This document contains no calculations or measurements, only machine-learned estimates of what each named method would give. Some random noise has been added.

The short answer is that the ML-HSE06 binding energy (neutral pair relative to its separate neutral parts, positive if bound) for SiGe, ordered as zinc blende (the real alloy is random) containing Y at a site normally held by Si and the Sb_Ge substitutional defect as nearest neighbours is 1.97 eV.
Applied to the Be-on-Ge substitution with Pt substituting for Si as its nearest neighbour in SiGe (remark: all defects neutral), ML-HSE06 gives the pair binding energy as 0.3 eV.
Evaluating the neutral-state binding energy for the F-on-Ge substitution with the Na-on-Ge substitution as its nearest neighbour in SiGe, ordered as zinc blende (the real alloy is random) with ML-HSE06 gives about 3.1 eV.
As for a complex of In on a host lattice site and Ti substituting for Ge at nearest-neighbour separation in Ge (Fd-3m), the defect-pair binding energy (all species neutral, positive for attraction) with ML-HSE06 comes out at -0.3 eV.
In this work, the pair binding energy (neutral charge states, negative if unbound) for the nearest-neighbour configuration of the Cr_Si substitutional defect and substitutional Cl on the Si site in Si at the ML-HSE06 level is 2.40 eV.
With the ML-HSE06 functional, the neutral-pair binding energy for a pair of adjacent defects in germanium comprising the Na_i defect and F substituting for Ge works out to 1.9 eV.
In the case of Ta at an interstitial site and an interstitial Ta atom on neighbouring sites in SiGe (remark: all defects neutral), the defect-defect binding energy from ML-HSE06 is 1.0 eV.
For reference, the ML-HSE06 binding energy (cost of moving the two defects far apart, all species neutral) for the Fe interstitial paired with Mg on the Si sublattice at nearest-neighbour distance in SiGe, ordered as zinc blende (the real alloy is random) is 1.7 eV.
The short answer is that the ML-HSE06 binding energy for SiGe (F-43m) containing Cu occupying one Ge site and interstitial C as nearest neighbours (remark: all defects neutral) is 1.81 eV.
We consider a defect pair in SiGe, ordered as zinc blende (the real alloy is random) with the Mn_Ge substitutional defect next to the Si vacancy, for which the ML-HSE06 complex binding energy (sum of the two neutral formation energies minus that of the neutral pair) is 1.5 eV.
